Surrogate-model predictions

compound	space group	case	theory	result
CuAu-I ordered InGaAs₂	P-4m2	titanium-for-gallium substitution neighboring interstitial chromium, an ordered alloy	ML-HSE	E_bind for neutral defects (positive if bound) -0.02 eV
4H-silicon carbide	-	chlorine-for-silicon substitution neighboring a fluorine-for-carbon substitution	ML-estimated HSE	E_bind for (Cl_Si-F_C)′ from Cl_Si′ + F_C× (positive if bound) 3.73 eV
cubic diamond (carbon)	-	germanium–vacancy pair	ML-predicted HSE	E_bind for EF at midgap (positive if bound) 6.71 eV
wurtzite AlN	P63mc	C on Al's site next to interstitial Cr	ML-HSE	E_bind for (C_Al-Crᵢ)× from C_Al× + Crᵢ× (positive if bound) 3.15 eV